Properties predicted by machine learning for real and hypothetical materials:

Crystal  Symmetry  Case  Theory  Remark  Result
TiBaSeS$_{2}$  P4/mmm  (112) surface plane  ML-DFT (r2SCAN)  -  r2SCAN E$_{ad}$(CO) -0.56 eV
Cd4MnTe4Se  Cm  -  ML-hybrid DFT (HSE06)  -  formation energy per atom -0.64 eV per atom
amorphous Ge24Te68S8  -  -  ML-hybrid DFT (HSE06)  a learned potential made the glass  predicted bandgap without tail states 1.35 eV
RhS$_{2}$  P4$_{2}$/mnm  -  ML-DFT (r2SCAN)  -  plasma energy 3.38 eV
Co (0001)/Zr-terminated orthorhombic perovskite-type SrZrO$_{3}$ (101) interface  -  -  ML-r²SCAN+rVV10  this method failed a lab check  interface separation energy 1.51 J m⁻²
Ga$_{2}$MgCa$_{8}$  C2/m  -  ML-DFT (r2SCAN)  -  plasma energy 1.96 eV
WLu$_{6}$O$_{12}$  Pmn2$_{1}$  -  ML-hybrid DFT (HSE06)  -  ion-clamped dielectric constant 4.00
V$_{3}$B$_{2}$ on an InGaP$_{2}$ (001) substrate  -  -  ML-r²SCAN with HSE06 band edges  this method failed a lab check  electron barrier height 0.76 eV
Cr$_{2}$MoTb$_{3}$Si$_{12}$  P3m1  -  ML-DFT (r2SCAN)  -  bulk elastic modulus 121 GPa
AlZrIr$_{2}$  I4/mmm  -  ML-DFT (r2SCAN)  -  plasma energy 5.29 eV
Ag(001) on ScPO4(100) (zircon structure)  -  -  ML-r²SCAN+rVV10  this method failed a lab check  interface separation energy 0.56 J m⁻²
Ag (100) [Fm$\bar{3}$m] on YPt$_{3}$ (100) [Pm$\bar{3}$m]  -  -  ML-r²SCAN+rVV10  this method failed a lab check  work of separation per unit area 3.05 J m⁻²
InLiSe$_{2}$  P2$_{1}$/c  -  ML-r²SCAN+rVV10  without LO-TO splitting  highest Γ-point phonon frequency 355 1/cm
Be(0001) on NiSi2(110) (fluorite structure)  -  -  ML-r²SCAN+rVV10  this method failed a lab check  interface separation energy 2.40 J m⁻²
Pd2Cu5Hg2  Cmmm  -  ML-r²SCAN, quasi-harmonic to first order  -  α$_{V}$/3 at 300 K (r2SCAN) 18.4 ×10⁻⁶ K⁻¹
ordered Cd$_{0.875}$Zn$_{0.125}$Te  F$\bar{4}$3m  $\mathrm{Na_{Zn}}$  an ML model of the study of a defect (r²SCAN+rVV10, against HSE06's band edges)  further charges may be stable  ΔE$_{f}$ of the defect at midgap under optimal growth conditions for its formation 0.27 eV
Er2MgSe4  Fd-3m  at 300 K  ML-r²SCAN+rVV10  -  κ$_{lat}$ without phonon-isotope scattering 5.4 W m⁻¹ K⁻¹
Ti$_{2}$Cu$_{2}$La$_{2}$Ba$_{2}$O$_{11}$  P4/mmm  -  ML-hybrid DFT (HSE06)  -  ion-clamped dielectric constant 5.04
amorphous Sn50In37Zn13 oxide  -  -  ML-r²SCAN+rVV10  a learned potential made the glass  per-atom formation energy -1.75 eV per atom
LaRh$_{3}$ on a N-terminated diamond (001) substrate  -  -  ML-r²SCAN with HSE06 band edges  this method failed a lab check  electron barrier height 3.42 eV
WB$_{2}$ on a 3C-SiC (001) substrate  -  -  ML-r²SCAN with HSE06 band edges  this method failed a lab check  electron barrier height 0.58 eV
Al$_{4}$ZnS$_{7}$  Cc  -  ML-DFT (r2SCAN)  -  electronic part of the relative permittivity at the r²SCAN level 4.50
Ti$_{3}$Rh$_{5}$ on a Si (001) substrate  -  -  ML-DFT (r2SCAN)  -  interface energy per unit area 0.06 J m⁻²
YInO$_{3}$/PbTiO$_{3}$ interface (substrate: KTa$_{0.25}$Sb$_{0.75}$O$_{3}$(001))  -  -  an ML model of a dielectric-dependent hybrid+SOC  this method failed a lab check  valence band discontinuity ΔE$_{v}$ (positive if higher in YInO$_{3}$) -1.01 eV